ML-r2SCAN and r2SCAN+rVV10 gives ordered Cd0.5Zn0.5Te0.5Se0.5 (space group No. 160) a high-frequency dielectric constant of 7.2. ML-r2SCAN gives SrMg11Al3Ge4Au16 (space group No. 71) a modulus of elasticity in shear of 30 GPa. ML-r2SCAN with HSE06 band edges predicts that Ti3Pt5 deposited on Si(111), with segregated W (remark: this method failed a lab check) has an n-SBH of 0.6 eV. ML-r2SCAN+rVV10 with HSE06 band edges predicts that a cubic Fe(100) contact on tetragonal BiOF(001) (remark: this method failed a lab check) has an n-SBH of 0.4 eV.